Approximate values: calculated results with some random noise added.

When migration of the Zn_Ga–V_Ga pair in zincblende GaAs (F4̄3m, No. 216, -4 charge state) (remark: The guest and the vacancy have formal charges of one sign, so they may repel, and be kept together only by the definition) is treated with approximate HSE06, the energy barrier for three-dimensional migration is 2.1 eV.
The E_mig along [0 0 1] that approximate HSE06 assigns to Br interstitial migration in rutile SnO₂ (P4₂/mnm, No. 136, +1 charge state) is about 0.2 eV.
Method: approximate r2SCAN; property: energy barrier for three-dimensional migration; structure: N interstitial migration in wurtzite BeO (P6₃mc, No. 186, -1 charge state); value: 1.9 eV.
For S migration by the vacancy mechanism in BeO (P63mc, wurtzite, on O's site, paired with a vacancy of O, charge 0) (remark: At the highest saddle the closed shell isn't the lowest electronic state), the migration energy in the (0 0 1) plane at the approximate r2SCAN level of theory is about 5.39 eV.
Next is Na interstitial migration in bulk 2H-WSe₂ (P6₃/mmc, No. 194, +1 charge state) (remark: r2SCAN's barrier changed by -0.11 eV from the smaller supercell to the larger, so it may not be converged in the cell's size), where approximate r2SCAN puts the migration energy in the (0 0 1) plane at about 0.79 eV.
Checked the approximate r2SCAN energy barrier for three-dimensional migration for migration of the Hf_Ga–V_Ga pair in zincblende GaP (F4̄3m, No. 216, -2 charge state) and got 2.46 eV.
Modelling Ge interstitial migration in bixbyite Y₂O₃ (Ia3̄, No. 206, +4 charge state) with approximate r2SCAN, one finds that the energy barrier for three-dimensional migration is about 1.1 eV.
For Au interstitial migration in rutile TiO₂ (P4₂/mnm, No. 136, +3 charge state) (remark: The test that the top is a first-order saddle didn't settle), we find the approximate HSE06 E_mig along [0 0 1] to be about 1.11 eV.
The energy barrier for three-dimensional migration for Ar interstitial migration in zincblende GaSb (F4̄3m, No. 216, neutral), according to approximate HSE06, is about 1.31 eV.
The approximate HSE06 value of the migration energy in the (0 0 1) plane for In interstitial migration in wurtzite BeO (P6₃mc, No. 186, +3 charge state) (remark: In r2SCAN a form with the displaced host atom further from the guest, or the host further rearranged, lies up to 0.2 eV below the lowest compact form) is about 2.38 eV.
Note on Ta interstitial migration in rhombohedral AlLaO₃ (R3̄c, No. 167, +5 charge state) (remark: In r2SCAN a form with the displaced host atom further from the guest, or the host further rearranged, lies up to 0.7 eV below the lowest compact form): energy barrier for three-dimensional migration with approximate HSE06 is about 3.9 eV.
Our approximate HSE06 estimate of the energy barrier for three-dimensional migration for N interstitial migration in zircon-type HfSiO₄ (I4₁/amd, No. 141, +3 charge state) is 2.93 eV.
For Sb interstitial migration in wurtzite BeO (P6₃mc, No. 186, +3 charge state) (remark: In r2SCAN a form with the displaced host atom further from the guest, or the host further rearranged, lies up to 0.1 eV below the lowest compact form), approximate HSE06 gives the energy barrier for three-dimensional migration as about 2.22 eV.
